# Machine-learning estimates for real and hypothetical materials (not calculations)

| Formula | Space group | System | Functional | Remark | Result |
|---|---|---|---|---|---|
| lithium mercury aluminum sulfide (LiHg2AlS4) | I-4, #82 | - | ML-HSE06 | - | estimated energy band gap 2.41 eV |
| Si0.477N0.523:H glass (35 at.% H, 2.098 g/cm3) | - | - | ML-r²SCAN+rVV10 | a learned potential made the glass | formation energy E_f -0.65 eV/atom |
| La4SiSb2 | I-42d | (213) surface | ML-r²SCAN+rVV10 | - | γ_surf 1.05 J/m^2 |
| zirconium indium carbide (Zr4InC2) | P6_3/mmc, #194 | (10-11) surface plane | ML-r2SCAN | - | γ_surf 1.93 J/m^2 |